Machine-learning estimates, not calculations

{"compound": "4H-SiC", "space_group": "P6₃mc, #186", "system": "oxygen-scandium pair (Oᵢ–Sc_Si)", "method": "ML-estimated DFT-HSE06", "remark": "shallow levels aren't counted", "transition level above valence band (+1/0) [eV]": 0.54}
{"compound": "sapphire (Al₂O₃)", "system": "germanium-arsenic pair (Ge_Al–As_O)", "method": "ML-estimated DFT-HSE06", "remark": "shallow levels aren't counted", "transition level above valence band (+3/+2) [eV]": 1.37}
{"compound": "Hf1 O2", "space_group": "Pca2₁, #29", "system": "tungsten-oxygen pair (W_Hf–O_Hf)", "method": "ML-estimated DFT-HSE06", "remark": "shallow levels aren't counted", "transition level above valence band (-1/-2) [eV]": 3.77}